According to ML-r2SCAN+rVV10 with HSE06 band edges, the Zn(0001)/SnO2-terminated BaSnO3(001) interface has an electron injection barrier of -0.1 eV.
At the ML-r2SCAN+rVV10 with HSE06 band edges level, the Co(0001)/rutile-type TiO2(101) interface shows an electron injection barrier of 0.5 eV.
At the ML-r2SCAN+rVV10 with HSE06 band edges level, V(110) on CdF2(110) (fluorite structure) shows an electron injection barrier of -0.1 eV.
According to ML-r2SCAN+rVV10 with HSE06 band edges, the Mo(110)/BaF2(111) interface has an electron injection barrier of 2.7 eV.
According to ML-r2SCAN+rVV10 with HSE06 band edges, the Ru(0001)/CaZrO3(001) interface has an electron injection barrier of 1.9 eV.
At the ML-r2SCAN+rVV10 with HSE06 band edges level, the Ga(010)/YF3(001) interface shows an electron injection barrier of 4.2 eV.
At the ML-r2SCAN+rVV10 with HSE06 band edges level, the Cd(0001)/AlF3(11−20) interface shows an electron injection barrier of 1.1 eV.
According to ML-r2SCAN+rVV10 with HSE06 band edges, the RuAl(110)/CaWO4(001) interface has an electron injection barrier of 1.4 eV.
At the ML-r2SCAN+rVV10 with HSE06 band edges level, the Zn(0001)/diamond-type C(110) interface shows an electron injection barrier of 4.0 eV.
According to ML-r2SCAN+rVV10 with HSE06 band edges, CoAl(110) on BaF2(111) (fluorite structure) has an electron injection barrier of 3.0 eV.
According to ML-r2SCAN+rVV10 with HSE06 band edges, Cr(110) on La2SiO5(−101) (X1 oxyorthosilicate structure) has an electron injection barrier of 2.1 eV.
According to ML-r2SCAN+rVV10 with HSE06 band edges, the CoAl(110)/layered boron nitride-type BN(0001) interface has an electron injection barrier of 3.7 eV.